Properties predicted by machine learning for known or invented materials.

At the ML-r2SCAN+rVV10 level, PdTcBr6 (C2/m, No. 12) shows a formation energy of -0.48 eV/atom.
According to ML-DFT-HSE06, MgSn7Ta8O28 (C2, No. 5) has a formation energy of -2.35 eV/atom.
At the ML-DFT-r2SCAN level, Sr2PdPt (Fm-3m, No. 225) shows a formation energy of -0.68 eV/atom.
According to ML-r2SCAN+rVV10, C4H4IN3 (Cmce, No. 64) has a formation energy of 0.06 eV/atom.